Surrogate-model predictions

ML-r2SCAN meta-GGA gives interstitial iron (Fe_i) diffusion in ZnO (+3 charge state) a migration barrier of 0.81 eV.

estimated HSE06 hybrid DFT predicts that a defect pair of vanadium at an interstitial site and substitutional carbon on the oxygen site in monoclinic HfO2 has a pairing energy ((C_O-vanadium_i)⁺³ from C_O⁺¹ + vanadium_i⁺², isolated defects minus complex) of 1.34 eV.